Estimates for ideal, clean interfaces

Calculations on I-43d Y2C3(100)/P-4m2 AlGaAs2(001) [zincblende (100)] with surrogate r²SCAN+rVV10 (remark: this method failed a lab check: work of separation) yield a work per unit area to separate the interface into two free surfaces of 2.09 J/m².
With surrogate r²SCAN+rVV10, we obtain for Pm-3m YbIn(111) on Fm-3m Cs2GeF6(111) (remark: this method failed a lab check: work of separation) a work per unit area to separate the interface into two free surfaces of 0.48 J/m².
With surrogate r²SCAN+rVV10, we obtain for Fm-3m ThSe(100)/I4/m Ba2CaWO6(001) (remark: this method failed a lab check: work of separation) a work per unit area to separate the interface into two free surfaces of 1.66 J/m².
With surrogate r²SCAN+rVV10, we obtain for P2_1/c As2Se3(010)/F-43m NbRuSb(110) a work per unit area to separate the interface into two free surfaces of 1.34 J/m².
Calculations on Fm-3m Au(110)/Pm-3m LuPd(100) with surrogate r²SCAN+rVV10 yield a work per unit area to separate the interface into two free surfaces of 3.87 J/m².
With surrogate r²SCAN+rVV10, we obtain for P6/mmm YbSi2(10-11)/Cmcm YGe3(001) a work per unit area to separate the interface into two free surfaces of 1.53 J/m².
With surrogate r²SCAN+rVV10, we obtain for P6_3/mmc LiNbO2(0001)/P6_3mc GaN(11-20) a work per unit area to separate the interface into two free surfaces of 1.36 J/m².
With surrogate r²SCAN+rVV10, we obtain for R-3 Mo3Te4(01-12)/P-6m2 WN(0001) a work per unit area to separate the interface into two free surfaces of 1.75 J/m².